* ZnSe2 (P21/c), Zn migration by the vacancy mechanism, charge: 2, path: the easiest: ML-r2SCAN on a learned potential's paths migration barrier 0.94 eV
* B3 Y7 (P3, no. 143), vacancy-mediated boron self-diffusion, path: the easiest: ML-r2SCAN on a learned potential's paths migration barrier 1.86 eV
* SrRhZn (Cmcm), Sr migration by the vacancy mechanism, path: the easiest: ML-r2SCAN on a learned potential's paths migration barrier 0.67 eV
* Sr4HfO6 (R-3c), O migration by the vacancy mechanism, charge: -2, path: the easiest: ML-r2SCAN on a learned potential's paths migration barrier 0.66 eV
* Na3AlSn2P2Se4 (R3m), Se migration by the interstitial mechanism, path: the easiest: ML-HSE06 on a learned potential's paths migration barrier 0.54 eV
* ThCr2Si2-type SrRh$_{2}$As$_{2}$, vacancy-mediated strontium self-diffusion, path: the easiest: ML-r2SCAN on a learned potential's paths migration barrier 1.64 eV
* BAs (F-43m), B migration by the vacancy mechanism, charge: 3, path: the easiest: ML-r2SCAN on a learned potential's paths migration barrier 3.47 eV
* LiGdCuTe4 (Pmm2), Li migration by the vacancy mechanism, path: the easiest: ML-r2SCAN+rVV10 on a learned potential's paths migration barrier 0.58 eV